Learned estimates of DFT results for materials that may not exist (not first-principles results):

Calculations on monoclinic Ag10 Ba5 Co6 Fe4 (space group C2/m) with ML-r2SCAN yield an ωp,max of 2.73 eV.

Calculations on rhombohedral Co7 La3 Pd2 (space group R-3m) with ML-r2SCAN yield an ωp,max of 1.98 eV.

With ML-r2SCAN, we obtain for rhombohedral As1 Au1 Hg1 Sb1 Sr2 (space group R-3m) an ωp,max of 1.92 eV.

With ML-r2SCAN+rVV10, we obtain for orthorhombic Ge1 La4 S1 Se2 (space group Imma) an ωp,max of 3.65 eV.

Calculations on LaPtC2 (space group Amm2) with ML-r2SCAN yield an ωp,max of 4.36 eV.

With ML-r2SCAN, we obtain for Ba3Hf3Ti2Al9In6Ni (space group P1) an ωp,max of 2.53 eV.

Calculations on PdAu2O4 (space group P4/ncc) with ML-r2SCAN yield an ωp,max of 1.30 eV.

With ML-r2SCAN, we obtain for tetragonal Ag1 H2 Pd2 (space group I4/mmm) an ωp,max of 6.49 eV.

With ML-r2SCAN, we obtain for Sr7Co2Mg2 (space group Cmmm) an ωp,max of 2.09 eV.

With ML-r2SCAN, we obtain for NdRuTl (space group P-62m) an ωp,max of 2.96 eV.

Calculations on orthorhombic Ca1 Pt1 Rh2 (space group Pnma) with ML-r2SCAN yield an ωp,max of 3.93 eV.

Calculations on trigonal Al2 N2 V1 Zr3 (space group P3m1) with ML-r2SCAN yield an ωp,max of 2.88 eV.

Calculations on orthorhombic Pt4 Se2 V3 (space group Pna21) with ML-r2SCAN+rVV10 yield an ωp,max of 2.25 eV.

Calculations on ScWRh6 (space group P4/mmm) with ML-r2SCAN yield an ωp,max of 5.51 eV.

Calculations on orthorhombic N8 Re1 Sr5 U2 (space group Pmn21) with ML-r2SCAN yield an ωp,max of 0.61 eV.

Calculations on OAg4P3 (space group P4/mmm) with ML-r2SCAN yield an ωp,max of 5.06 eV.

Calculations on hexagonal Ge2 Pt1 Y3 Zr3 (space group P-62m) with ML-r2SCAN yield an ωp,max of 3.39 eV.

Calculations on tetragonal Cu2 La1 Si2 (space group I4/mmm) with ML-r2SCAN yield an ωp,max of 5.38 eV.

With ML-r2SCAN, we obtain for hexagonal ordered Ta2In0.5Ga0.5C (space group P-6m2) an ωp,max of 5.27 eV.

With ML-r2SCAN+rVV10, we obtain for orthorhombic Ir4 S24 Si1 Ti7 (space group Imm2) an ωp,max of 1.38 eV.

With ML-r2SCAN, we obtain for trigonal Fe8 Nb3 Rh1 (space group P3m1) an ωp,max of 2.20 eV.

With ML-r2SCAN, we obtain for Ni3Cu2 (space group R-3m) an ωp,max of 6.51 eV.

Calculations on trigonal Al3 As1 Ba3 La1 Si4 (space group P321) with ML-r2SCAN yield an ωp,max of 2.88 eV.

With ML-r2SCAN, we obtain for tetragonal Al4 Mo1 Ni15 (space group P4/mmm) an ωp,max of 2.68 eV.

Calculations on triclinic Ag4 Al2 Si1 (space group P-1) with ML-r2SCAN yield an ωp,max of 6.36 eV.

With ML-r2SCAN, we obtain for BaAg2Rh3 (space group P6/mmm) an ωp,max of 4.32 eV.

Calculations on tetragonal Co1 Rh2 Sn1 (space group I4/mmm) with ML-r2SCAN yield an ωp,max of 6.16 eV.

With ML-r2SCAN, we obtain for orthorhombic Hf2 Ni3 Sc4 Ta3 (space group Cmcm) an ωp,max of 3.02 eV.

With ML-r2SCAN, we obtain for tetragonal Mo1 Te1 Zn1 Zr1 (space group P4mm) an ωp,max of 3.29 eV.

With ML-r2SCAN, we obtain for monoclinic Au5 C2 In3 (space group C2/c) an ωp,max of 4.44 eV.

Calculations on orthorhombic Pt3 Sb1 (space group Pmmn) with ML-r2SCAN yield an ωp,max of 5.31 eV.

With ML-r2SCAN, we obtain for tetragonal Ba1 Rh2 Sn2 (space group I4/mmm) an ωp,max of 4.00 eV.